Task: estimate the ML model of a dielectric-dependent hybrid + SOC result for the interface of NaTa0.25Nb0.75O3 with KNbO3 (substrate: NdScO3(001)) (remark: this method failed a lab check).
Answer: CBO (KNbO3 − NaTa0.25Nb0.75O3) -0.33 eV

Task: estimate the ML-r2SCAN on a learned potential's paths result for In vacancy hopping in InLaO3 (P6_3/mmc) (ion charge: 3, path: the easiest).
Answer: barrier height for migration 2.18 eV

Task: estimate the ML-r2SCAN+rVV10 result for the (101) surface of CsEuCl3 (Pnma).
Answer: surface energy γ 0.31 J/m^2

Task: estimate the ML-r²SCAN result for Ge3IrPa (Pm-3n).
Answer: predicted energy gap 0.00 eV

Q: What does ML-r²SCAN give for Bi2Hf7Sb7Ti3 (Cmcm)?
A: The plasma energy is 2.27 eV.

Q: What does ML-r²SCAN give for the (0 1 0) face of O2YZr6 (Pnnm)?
A: The surface energy γ is 1.66 J/m^2.

Task: estimate the ML-r²SCAN result for C2MnW (Cmcm).
Answer: average linear thermal expansion coefficient at 300 K 5.9 ×10⁻⁶ K⁻¹

Q: What does ML-r²SCAN give for crystalline Mo3YN4 on amorphous ZrO2 with 2 O/nm² between them (remark: a learned potential made the glass)?
A: The W_sep (unrelaxed) is 3.63 J/m^2.

Q: What does ML-r²SCAN give for a neutral O vacancy in LaO2Rb (R-3m) (oxygen-rich environment)?
A: The energy of formation is 6.72 eV.

Q: What does ML-r2SCAN with HSE06 band edges give for ZrNi2Ga on Ga2AsP(001) (remark: this method failed a lab check)?
A: The n-type barrier height is 0.91 eV.

Task: estimate the ML-r²SCAN result for V3Al/amorphous HfO2, interfacial oxygen 7 nm⁻² (remark: a learned potential made the glass).
Answer: W_sep (unrelaxed) 2.82 J/m^2

Q: What does ML-r²SCAN give for CdP8Zn3 (C2)?
A: The high-frequency dielectric constant is 9.7.

Task: estimate the ML-r2SCAN+rVV10 with HSE06 band edges result for Pm-3n Nb3Sn(100) on P2/c GdTaO4(11-1) (remark: this method failed a lab check; 4f levels left out).
Answer: n-type barrier height 1.22 eV

Q: What does ML-r²SCAN give for the (1 0 -1) face of AsCaKO4 (P2_1/m)?
A: The ionization potential is 5.62 eV.

Task: estimate the ML-r2SCAN+rVV10 with HSE06 band edges result for monolayer ZrS2 on NiSi2(111) (remark: this method failed a lab check).
Answer: n-type barrier height 0.41 eV

Q: What does ML-r²SCAN give for a neutral S vacancy in AlCa3S8ScSi (P2_1/c) (sulfur-rich environment)?
A: The energy of formation is 3.19 eV.